RbNaHF [P-3m1] | ML-r2SCAN+rVV10 shifted to the HSE06 gap | photovoltaic efficiency limit of a 0.5 μm film from direct optical transitions: 0.0 %
CsCuPSe3 [P21/c] | ML-r2SCAN+rVV10 shifted to the HSE06 gap | photovoltaic efficiency limit of a 0.5 μm film from direct optical transitions: 7.6 %
ordered K1.5Na0.5Hf0.5Ti0.5Se3 [P-1] | ML-r2SCAN+rVV10 shifted to the HSE06 gap | photovoltaic efficiency limit of a 0.5 μm film from direct optical transitions: 23.2 %
AsYS3 [Pnma] | ML-r2SCAN shifted to the HSE06 gap | photovoltaic efficiency limit of a 0.5 μm film from direct optical transitions: 22.6 %
HfTiMoO7 [R3m] | ML-r2SCAN+rVV10 shifted to the HSE06 gap | photovoltaic efficiency limit of a 0.5 μm film from direct optical transitions: 0.0 %
Ca(SH)I [P63mc] | ML-r2SCAN+rVV10 shifted to the HSE06 gap | photovoltaic efficiency limit of a 0.5 μm film from direct optical transitions: 0.1 %
Rb2GeO2S [C2/m] | ML-r2SCAN+rVV10 shifted to the HSE06 gap | photovoltaic efficiency limit of a 0.5 μm film from direct optical transitions: 0.0 %
HfScAs3O11 [Cmcm] | ML-r2SCAN shifted to the HSE06 gap | photovoltaic efficiency limit of a 0.5 μm film from direct optical transitions: 0.0 %